Estimated by a model fitted to DFT

formula  functional  remark  interfacial work of separation [J m⁻²]
Im-3m Fe(110) on Fd-3m Ge(110)  ML-r2SCAN+rVV10  this method failed a lab check: work of separation  3.1
TiB2(10-12)/Cu3Au(100) stack  ML-r2SCAN+rVV10  -  3.7
ZnO(10-10)/polar orthorhombic ZrO2(100) stack  ML-r2SCAN+rVV10  -  1.6
Pm-3m Ti3InN(100) on C2/m Ni3Sn4(100)  ML-r2SCAN+rVV10  -  3.4